Machine-learning estimates, not calculations

At the estimated HSE06 level, a complex of In occupying one Sn site and substitutional Si on the O site at nearest-neighbour separation in tetragonal SnO shows an energy released by the reaction In_Sn(-1) + Si_O(+4) → In_Sn–Si_O(+3) of 1.56 eV. At the ML-estimated HSE06 level, the N_i-Na_i pair in CaF2 (Fm-3m) shows a binding energy of the neutral pair of 5.5 eV. At the ML-HSE06 level, an extra O atom between lattice sites directly beside one Be atom in an interstitial position in beta-Si3N4 shows a binding energy with the Fermi level at mid-gap of 3.87 eV. According to ML-estimated HSE06, N on O's site next to interstitial O in monoclinic ZrO2 has a fixed-charge binding energy for N_O(+1) + O_i(0) → N_O–O_i(+1) of 2.19 eV. At the ML-estimated HSE06 level, P on the O sublattice adjacent to Al substituting for In in bixbyite In2O3 shows a binding energy (attraction positive) for Al_In(0) + P_O(-1) → Al_In–P_O(-1) of 0.2 eV. At the surrogate HSE06 level, a nearest-neighbor pair of substitutional Te on the N sublattice and O replacing a N atom in wurtzite AlN shows a defect-pair binding energy for O_N(-1) + Te_N(+1) → O_N–Te_N(0) of 1.54 eV. At the surrogate HSE06 level, Br on O's site next to Ta on Ge's site in argutite (GeO2) shows an energy gain upon Br_O(+1) + Ta_Ge(+1) → Br_O–Ta_Ge(+2) of -0.51 eV. At the surrogate HSE06 level, a complex of the N_O substitutional defect and Be substituting for Ce at nearest-neighbour separation in ceria (CeO2) (Fm-3m) shows an energy released by the reaction Be_Ce(0) + N_O(+5) → Be_Ce–N_O(+5) of 3.42 eV.